cubic CaF2, interstitial O by ML-r2SCAN, against HSE06's band edges => deepest defect energy level (above the VBM or below the CBM, whichever is closer) 3.91 eV
monoclinic Mg2Zn3FeO7 [Cm] by ML-r2SCAN+U => calculated density 4.86 g/cm³
monoclinic Ba6EuZnCd3Bi3 [P2_1] by ML-r²SCAN => total magnetic moment per atom 0.503 μB/atom
Sr3Zn2 [R-3] by ML-r²SCAN (remark: probably metallic, and in good metals electrons carry most of the heat) => minimum lattice thermal conductivity κ_min 0.296 W/(m K)
NaPbF3 [R3c] by ML-r2SCAN shifted to the HSE06 gap => direct optical absorption onset E_onset at 10 μm⁻¹ 6.06 eV
tetragonal BaPt6Sn2 [P4/mmm] by ML-r²SCAN => ratio of absorption cross-section to particle volume for a small sphere suspended in water at wavelengths of 700 to 1350 nm 4.31 μm²/μm³
rhombohedral Ag3GeTe3 [R-3] by ML-HSE => estimated direct band gap 0.98 eV
perovskite LuCrO3 by ML-r2SCAN+U => θD 541 K